cuspidine-type Pr₄Ga₂O₉, Pr vacancy diffusion, ion charge: 3, path: the easiest
functional: ML-HSE06 on a learned potential's paths
migration barrier: 2.17 eV

Cr(110)–ZrO2-terminated BaZrO₃(001) (cubic perovskite type) interface
functional: ML-r2SCAN+rVV10
remark: this method failed a lab check
work of separation: 1.60 J/m²